Properties predicted by machine learning for materials that may not exist (not first-principles results):

Calculations on dimolybdenum nitride (101) covered by zinc (0001) with ML-r2SCAN+rVV10 (remark: this method failed a lab check) yield an ideal work of separation of 2.22 J/m².

With ML-r2SCAN+rVV10, we obtain for Hf-terminated strontium hafnate (101) covered by gold (001) (remark: this method failed a lab check) an ideal work of separation of 1.16 J/m².

Calculations on Ca-terminated calcium stannate (010) covered by cobalt (0001) with ML-r2SCAN+rVV10 (remark: this method failed a lab check) yield an ideal work of separation of 1.20 J/m².

Calculations on Si-terminated pentatungsten trisilicide (110) covered by bismuth (0001) with ML-r2SCAN+rVV10 (remark: this method failed a lab check) yield an ideal work of separation of 0.84 J/m².

With ML-r2SCAN+rVV10, we obtain for diniobium carbide (01−11) covered by CuZn (110) (remark: this method failed a lab check) an ideal work of separation of 3.02 J/m².

Calculations on Ru(0001) on B-ended Ta2B(001) (CuAl2 structure) with ML-r2SCAN+rVV10 (remark: this method failed a lab check) yield an ideal work of separation of 5.46 J/m².

Calculations on Si-terminated titanium silicon carbide (0001) covered by CuAu (101) with ML-r2SCAN+rVV10 (remark: this method failed a lab check) yield an ideal work of separation of 2.83 J/m².

With ML-r2SCAN+rVV10, we obtain for dititanium nitride (111) covered by copper (111) (remark: this method failed a lab check) an ideal work of separation of 2.79 J/m².

Calculations on zirconium monosilicide (210) covered by Cu3Au (111) with ML-r2SCAN+rVV10 (remark: this method failed a lab check) yield an ideal work of separation of 2.77 J/m².

With ML-r2SCAN+rVV10, we obtain for Mg(0001) on Li3PO4(010) (lithiophosphate structure) (remark: this method failed a lab check) an ideal work of separation of 0.33 J/m².

With ML-r2SCAN+rVV10, we obtain for Ni(111) on Ti-ended TiB2(0001) (aluminium diboride structure) (remark: this method failed a lab check) an ideal work of separation of 5.57 J/m².

With ML-r2SCAN+rVV10, we obtain for Hf-terminated hafnium diboride (0001) covered by copper (111) (remark: this method failed a lab check) an ideal work of separation of 4.29 J/m².